Surrogate-model predictions

Crystal & Method & Remark & Interfacial work of separation [J/m^2] \\
\hline
Pnnm Bi2O2S(110) on Pnma CuSbS2(001) & estimated r2SCAN+rVV10 & - & 0.55 \\
Fm-3m GeTe(100)/P6$_{3}$mc InN(11-20) & estimated r2SCAN+rVV10 & - & 1.81 \\
I4/mcm W$_{5}$Si$_{3}$(100)/I4/mcm Ni$_{2}$B(101) & estimated r2SCAN+rVV10 & - & 3.49 \\
Pm-3m Ba$_{3}$SnO(111)/Fm-3m CaF$_{2}$(111) & estimated r2SCAN+rVV10 & this method failed a lab check: work of separation & 0.72 \\
R-3m Ba$_{3}$V$_{2}$O$_{8}$(01-12)/Pnma Sb$_{2}$Se$_{3}$(100) & estimated r2SCAN+rVV10 & - & 0.37 \\
Pnma Cr3C2(001) on Pm-3m LaZn(110) & estimated r2SCAN+rVV10 & - & 3.17 \\
Immm K$_{2}$PtS$_{2}$(011)/P2$_{1}$/c TaON(11-1) & estimated r2SCAN+rVV10 & - & 0.65 \\
Pm-3m ScPt(110)/P-3m1 SnSe$_{2}$(0001) & estimated r2SCAN+rVV10 & this method failed a lab check: work of separation & 2.17 \\
Co(0001) on SrMoO4(001) (scheelite structure) & estimated r2SCAN+rVV10 & this method failed a lab check: a work of adhesion's change between two substrates & 0.97 \\
P6$_{3}$/mmc Cd(10-11)/Fm-3m PbS(110) & estimated r2SCAN+rVV10 & this method failed a lab check: work of separation & 0.71 \\
Fd-3m ZrMo$_{2}$(110)/Fm-3m YH$_{2}$(110) & estimated r2SCAN+rVV10 & - & 2.72 \\
P6/mmm LaZn$_{5}$(10-10)/F-43m ZnSe(110) & estimated r2SCAN+rVV10 & this method failed a lab check: work of separation & 1.62 \\